Surrogate-model predictions (not simulated directly):

Crystal; Symmetry; Case; Method; Result
CaMgSn4O10; Cmcm, #63; neutral Sn monovacancy, Sn-rich limit; ML-r²SCAN; defect formation energy 9.6 eV
MgIn(SiO3)2; P-1, #2; (011)-oriented surface, from the bulk band edges; ML-r2SCAN+U; ionization energy 6.1 eV